ML estimates (not simulated directly):

tetragonal V4TiMn(102) surface (space group P4/mmm, #123); ML-r2SCAN meta-GGA; adsorption energy of H by r2SCAN -1.1 eV
monoclinic MnSnSe4(110) surface (space group C2/m, #12); an ML model of the study of adsorption in HSE06 (starting from r2SCAN's structures); adsorption energy of F by HSE06 0.8 eV
orthorhombic Ru3Se2(110) surface (space group Cmcm, #63); an ML model of the study of adsorption in HSE06+D4 (starting from r2SCAN's structures); adsorption energy of HCOO by HSE06+D4 -1.2 eV
tetragonal Cr2WO6(001) surface (space group P42/mnm, #136); ML-RPBE; adsorption energy of C by RPBE 3.6 eV
orthorhombic K6V5P5O28(001) surface (space group Immm, #71); ML-RPBE; adsorption energy of O by RPBE 3.7 eV
monoclinic Ba2Al2Se5(11-1) surface (space group C2/c, #15); an ML model of the study of adsorption in HSE06 (starting from r2SCAN+rVV10's structures); adsorption energy of S by HSE06 0.4 eV
orthorhombic Ta4GaFe(011) surface (space group C2221, #20); an ML model of the study of adsorption in HSE06 (starting from r2SCAN's structures); adsorption energy of H by HSE06 -1.2 eV
orthorhombic NiPt3(011) surface (space group Pnma, #62); ML-RPBE; adsorption energy of H by RPBE -0.4 eV
cubic PdGa3(100) surface (space group Pm-3m, #221); ML-r2SCAN meta-GGA; adsorption energy of F by r2SCAN -0.8 eV
Fe2Ge (space group Pnma), (100) surface; ML-RPBE; adsorption energy of S by RPBE -1.2 eV
tetragonal Ti6ZnAsC4(113) surface (space group P4/mmm, #123); an ML model of the study of adsorption in HSE06 (starting from r2SCAN's structures); adsorption energy of CO by HSE06 -2.1 eV
orthorhombic InIr4Al8(001) surface (space group Pmma, #51); an ML model of the study of adsorption in HSE06+D4 (starting from r2SCAN's structures); adsorption energy of N by HSE06+D4 -0.4 eV